Estimated by a model fitted to DFT

compound & method & remark & work of separation [J/m²] \\
\hline
cubic YPd$_{3}$(100) grown on tetragonal niobium arsenide (001) & ML-estimated r2SCAN+rVV10 & - & 4 \\
orthorhombic Pd$_{3}$S(001) grown on cubic HfW$_{2}$(110) & ML-estimated r2SCAN+rVV10 & - & 4.8 \\
cubic LiGa(110) grown on orthorhombic BaCu$_{2}$Se$_{2}$(001) & ML-estimated r2SCAN+rVV10 & this method failed a lab check: work of separation & 1.6 \\
orthorhombic Ca$_{3}$SiO(001) grown on orthorhombic LiC(101) & ML-estimated r2SCAN+rVV10 & - & 1.1 \\
magnesium titanate (10$\bar{1}$4) with a cobalt(0001) overlayer & ML-estimated r2SCAN+rVV10 & this method failed a lab check: a work of adhesion's change between two substrates & 1.2 \\
P63/mmc Ti3AlC2(0001) on P63/mmc CaIn2P2(0001) & ML-estimated r2SCAN+rVV10 & this method failed a lab check: work of separation & 2.8 \\
Imm2 Cu2SnTe3(010) on I4/mmm Ca2ZnN2(001) & ML-estimated r2SCAN+rVV10 & this method failed a lab check: work of separation & 0.6 \\
hexagonal Pm(0001) grown on cubic cobalt aluminide (110) & ML-estimated r2SCAN+rVV10 & - & 3.2 \\
cubic lanthanum tristannide (111) grown on cubic Co$_{2}$MnAl(111) & ML-estimated r2SCAN+rVV10 & - & 2.9 \\
orthorhombic YGe$_{3}$(010) grown on cubic Ta$_{3}$Al$_{2}$C(110) & ML-estimated r2SCAN+rVV10 & - & 3 \\
orthorhombic zirconium monosilicide (010) grown on orthorhombic dinickel silicide (001) & ML-estimated r2SCAN+rVV10 & - & 3.2 \\
P63/mmc Zr(10-11) on P63/mmc Cd(0001) & ML-estimated r2SCAN+rVV10 & - & 2.3 \\